At the ML-r²SCAN+rVV10 with HSE06 band edges level, ZnS(110) (F4̄3m) on top of RbTbSe₂(101̄4) (R3̄m) (remark: 4f levels left out) shows a hole barrier from ZnS into RbTbSe₂ of -0.75 eV.

According to ML-r²SCAN+rVV10 with HSE06 band edges, Ge(110) (Fd3̄m) on top of TiO₂(110) (P4₂/mnm) has a hole barrier from Ge into TiO₂ of 2.89 eV.

At the ML-r²SCAN+rVV10 with HSE06 band edges level, P-4m2 AlInP2(100) [zincblende (110)] on Fm-3m ZrO2(111), fit 2 shows a hole barrier from AlInP₂ into ZrO₂ of 2.90 eV.

At the ML-r²SCAN+rVV10 with HSE06 band edges level, NaYS₂(0001) (R3̄m) on top of Cu₂O(110) (Pn3̄m) shows a hole barrier from NaYS₂ into Cu₂O of -1.33 eV.

According to ML-r²SCAN+rVV10 with HSE06 band edges, NaCl(100) (Fm3̄m) on top of CaMg₂Sb₂(101̄1) (P3̄m1) has a hole barrier from NaCl into CaMg₂Sb₂ of -4.72 eV.

According to ML-r²SCAN+rVV10 with HSE06 band edges, F-43m BeS(110) on R-3 SbI3(10-11) has a hole barrier from BeS into SbI₃ of -0.62 eV.

According to ML-r²SCAN+rVV10 with HSE06 band edges, Al₂O₃(011̄2) (R3̄c) on top of Ho₂O₂Se(0001) (P3̄m1) (remark: 4f levels left out) has a hole barrier from Al₂O₃ into Ho₂O₂Se of -2.66 eV.

At the ML-r²SCAN+rVV10 with HSE06 band edges level, BaCu₂Se₂(100) (Pnma) on top of BaS₃(001) (P4̄2₁m) shows a hole barrier from BaCu₂Se₂ into BaS₃ of 1.38 eV.